Machine-learning estimates, not calculations

[ML-HSE06 hybrid DFT] diamond cubic Si (No. 227), interstitial carbon neighboring palladium on a lattice site: complex binding energy (positive = bound) for Fermi energy at the valence band edge = 1.04 eV
[ML-predicted HSE06 hybrid DFT] monoclinic HfO₂, interstitial nitrogen neighboring sodium incorporated on the hafnium sublattice: complex binding energy (positive = bound) for Na(Hf)⁰ + Nᵢ³⁺ → (Na(Hf)-Nᵢ)³⁺ = 1.73 eV
[ML-HSE06 hybrid DFT] wurtzite GaN (P63mc), Li on Ga's site next to Sr on Ga's site: complex binding energy (positive = bound) for Li(Ga)⁻ + Sr(Ga)⁻ → (Li(Ga)-Sr(Ga))²⁻ = 0.3 eV
[ML-HSE06 hybrid DFT] rutile SnO₂, interstitial vanadium neighboring yttrium incorporated on the tin sublattice: complex binding energy (positive = bound) for Fermi energy at mid-gap = 1.75 eV
[ML-estimated HSE06 hybrid DFT] zinc-blende GaAs, interstitial sodium neighboring niobium incorporated on the gallium sublattice: complex binding energy (positive = bound) for Nb(Ga)⁰ + Naᵢ⁺ → (Nb(Ga)-Naᵢ)⁺ = 0.22 eV
[ML-predicted HSE06 hybrid DFT] cubic Y₂O₃ (No. 206), fluorine incorporated on the oxygen sublattice neighboring arsenic incorporated on the yttrium sublattice: complex binding energy (positive = bound) for neutral pair from neutral constituents = 1.54 eV
[ML-predicted HSE06 hybrid DFT] wurtzite AlN (No. 186), tungsten incorporated on the aluminum sublattice neighboring tantalum incorporated on the aluminum sublattice: complex binding energy (positive = bound) for Ta(Al)⁰ + W(Al)⁻ → (Ta(Al)-W(Al))⁻ = 1.44 eV
[ML-predicted HSE06 hybrid DFT] monoclinic ZrO₂ (No. 14), interstitial chromium neighboring gallium incorporated on the zirconium sublattice: complex binding energy (positive = bound) for Ga(Zr)⁻ + Crᵢ⁺ → (Ga(Zr)-Crᵢ)⁰ = 0.91 eV